Estimates from a network trained on simulations for materials that may not exist

When the (101) surface of Cu2Hg3S4 (P21/c) is calculated with ML-r2SCAN+rVV10, the specific surface energy is 0.44 J/m². We ran ML-DFT (r2SCAN) on a Tl2GeO2(100) slab (Ibam, No. 72) and found that its specific surface energy is 0.12 J/m².